* Ba3CoSbO7 (P-1), (101) surface: ML-r2SCAN+U VBM depth below vacuum 4.03 eV
* Ba2LaGaO5 (Pc): ML-DFT-r2SCAN mean linear CTE at room temperature 11.6 ppm/K